Estimated by a model fitted to DFT

Compound	System	Theory	Binding energy E_b for neutral defects (positive means attraction) [eV]
w-aluminium nitride	Ta_Al–O_N pair	ML-predicted HSE06	1.48